# Neural-network predictions for known or invented materials (not simulated directly)

amorphous La71Ga29 oxide | ML-r2SCAN with HSE06's shift (remark: a learned potential made the glass; this method failed a lab check) | estimated Tauc bandgap Eg: 4.86 eV
Ir3SnBi2 [P63/mmc] | ML-r2SCAN+rVV10 | estimated energy gap: 0.00 eV
Ga2 O4 Zn1 [Fd-3m], O self-interstitial | ML-r2SCAN with HSE06 band edges (remark: further charges may be stable) | (+/0) CTL above the VBM: 1.34 eV
La2 Lu1 N2 [P31m] | ML-r2SCAN+rVV10 | estimated energy gap: 0.00 eV